Predictions of a model fitted to DFT for materials that may not exist (not first-principles results)

[ML-r²SCAN shifted to the HSE06 gap] BaSrAs2O7 (space group Pnma): theoretical maximum power conversion efficiency of a 0.5 μm thick solar cell from direct absorption = 0 %
[ML-r²SCAN shifted to the HSE06 gap] Tl2OsCl2I4 (space group No. 12): theoretical maximum power conversion efficiency of a 0.5 μm thick solar cell from direct absorption = 24 %